| crystal | method | remark | n-type Schottky barrier height [eV] |
|---|---|---|---|
| 1L PdSe2 in contact with Ta2Se | ML-r2SCAN+rVV10 with HSE06 band edges | this method failed a lab check | 0.60 |
| 1L PtSe2 in contact with Tl(10-10) | ML-r2SCAN+rVV10 with HSE06 band edges | this method failed a lab check | 0.62 |
| 1L arsenene in contact with Au(110) | ML-r2SCAN+rVV10 with HSE06 band edges | this method failed a lab check | 0.65 |
| 1L BiOBr in contact with Cu(100) | ML-r2SCAN+rVV10 with HSE06 band edges | this method failed a lab check | -0.51 |
| monolayer HfSe2 on Ca2N | ML-r2SCAN+rVV10 with HSE06 band edges | this method failed a lab check | 0.07 |
| 1L PbI2 in contact with In(001) | ML-r2SCAN+rVV10 with HSE06 band edges | this method failed a lab check | -0.20 |
| 1L SnS in contact with Zr(10-10) | ML-r2SCAN+rVV10 with HSE06 band edges | this method failed a lab check | 0.84 |
| 1L SnSe in contact with TiN(110) | ML-r2SCAN+rVV10 with HSE06 band edges | this method failed a lab check | 0.80 |
| 1L GaSe in contact with Nb(110) | ML-r2SCAN+rVV10 with HSE06 band edges | this method failed a lab check | 1.47 |
| monolayer WSi2N4 on TiTe2 | ML-r2SCAN+rVV10 with HSE06 band edges | this method failed a lab check | 2.00 |
| 1L PtSe2 in contact with RuAl(110) | ML-r2SCAN+rVV10 with HSE06 band edges | this method failed a lab check | 1.11 |
| 1L PtS2 in contact with Pd(111) | ML-r2SCAN+rVV10 with HSE06 band edges | this method failed a lab check | 1.26 |